crystal & space group & system & theory & remark & result \\
\hline
orthorhombic EuB$_{4}$Te$_{7}$ & #31 & - & ML-r2SCAN and HSE06 & - & k²_max (thickness-shear mode) 0.8 % \\
SrMg2Zn2Ag2Se6 & C2/m & - & ML-r2SCAN+rVV10 and r2SCAN & - & hole polaron binding energy 41 meV \\
tetragonal Cs$_{3}$BiCl$_{6}$ & #84 & - & ML-r2SCAN shifted to the HSE06 gap + SOC & - & long-wavelength Δn 0.0072 \\
RbScPuCl6 & P-31c & - & ML-r2SCAN+rVV10 & - & magnetic polarization J 0.250 T \\
Sr3FeRhO6 & C2/c & - & ML-r2SCAN+U shifted to the HSE06 gap & - & lowest photon energy with direct absorption coefficient α$_{dir}$ ≥ 1 μm⁻¹ 2.77 eV \\
orthorhombic Tb$_{3}$MnNi$_{2}$C$_{3}$ & #66 & - & ML-r2SCAN & 4f moments left out & magnitude of the spin polarisation P at the Fermi energy 0.2 % \\
Ni$_{2}$CaLiP$_{2}$ & P$\bar{3}$m1 & - & ML-r2SCAN+rVV10 & - & DOS(E$_{F}$) 0.475 per eV per atom \\
tetragonal Ni$_{2}$C$_{3}$Zn$_{4}$Zr & #123 & - & ML-r2SCAN & - & ρ 6.90 g/cc \\
Nb4V8In3AgPt2 & Fdd2 & - & ML-r2SCAN & - & interband ε$_{2}$ at 1 eV 43.2 \\
tetragonal NbPt$_{12}$Sc$_{3}$ & #123 & - & ML-r2SCAN & - & bare Drude plasma energy 3.32 eV \\
hexagonal BaCu$_{2}$O$_{4}$ & #194 & - & ML-r2SCAN & - & electron DOS effective mass 6.8 m₀ \\
tetragonal FeRu$_{2}$ & #141 & - & ML-r2SCAN & - & DOS(E$_{F}$) 0.91 per eV per atom \\
La4CuGa3 & P4/mmm & - & ML-r2SCAN & - & rms band velocity at the Fermi level 3.71 ×10⁵ m/s \\
orthorhombic KSi$_{4}$S$_{2}$F$_{2}$ & #35 & - & ML-r2SCAN & - & electron DOS effective mass 1.22 m₀ \\
trigonal TiAs$_{2}$O$_{6}$F$_{2}$ & #164 & - & ML-r2SCAN + SOC & - & energy separation of the spin-split conduction bands 0.0 meV \\
tetragonal Sc$_{2}$Mn$_{2}$O$_{3}$Se$_{2}$ & #139 & - & ML-HSE06 & - & energetic preference for ferromagnetism over the lowest-lying alternative ordering -130 meV per magnetic atom \\
rhombohedral AuSb$_{2}$Te$_{4}$ & #166 & - & ML-r2SCAN+rVV10 & - & longitudinal acoustic velocity 2.99 km/s \\
tetragonal HgBe$_{4}$Se$_{5}$ & #82 & Li$_{Be}$ center & ML-r2SCAN+rVV10, against HSE06's band edges & - & energy separation between the deepest defect level and the nearest band edge 0.394 eV \\
Rb3Ge2Br7 & P21/c & - & ML-r2SCAN + SOC & - & energy separation of the spin-split conduction bands 0.0 meV \\
Cd2Fe2OTe3 & P-4m2 & - & ML-r2SCAN shifted to the HSE06 gap & - & c-axis refractive index at 589 nm 3.31 \\
Mg11Ta2Nb2Si & P21/m & - & ML-r2SCAN & - & magnetization M 0.001 μB per atom \\
triclinic ordered Hf$_{0.5}$Ti$_{0.5}$O$_{2}$ & #2 & Nb$_{Ti}$ center, growth conditions giving the lowest defect formation energy & ML-r2SCAN with HSE06 band edges & further charges may be stable & formation energy (charge +1, Fermi level at VBM) -2.88 eV \\
Li4InSbO6 & C2 & - & ML-r2SCAN + SOC & - & energy separation of the spin-split conduction bands 0.0 meV \\
triclinic SrLa$_{12}$Cu$_{2}$MoO$_{24}$ & #2 & - & ML-r2SCAN & - & highest magnetic moment on any atom 0.61 μB \\
cubic Na$_{3}$OF & #221 & - & ML-r2SCAN & - & energy separation between the two highest valence bands 0.000 eV \\
LuSnSbO6 & P312 & - & ML-r2SCAN shifted to the HSE06 gap & - & RI at 589 nm 1.92 \\
hexagonal MnGa$_{2}$Al$_{6}$ & #189 & - & ML-r2SCAN & - & mean-field estimate of the ordering temperature 832 K \\
orthorhombic Be$_{2}$ZnGa$_{2}$SiSe$_{3}$S$_{5}$ & #43 & - & ML-r2SCAN & - & dE_g/dP 11 meV/GPa \\
tetragonal ScLa$_{4}$Sb$_{6}$ & #121 & - & ML-r2SCAN & - & minimum principal-axis bare plasma energy ħω_p,min 1.51 eV \\
monoclinic K$_{3}$Ra$_{4}$Ti$_{4}$AgS$_{12}$ & #9 & - & ML-r2SCAN+rVV10 & - & E-modulus 41.0 GPa \\
orthorhombic Hg$_{2}$ZnTe$_{2}$Se(132) surface & #36 & - & ML-r2SCAN+rVV10 & - & isotropic surface stress f (tensile positive) 0.28 N/m \\
tetragonal Ti$_{2}$Ru$_{2}$InBi & #122 & - & ML-r2SCAN shifted to the HSE06 gap & - & long-wavelength refractive index 4.84 \\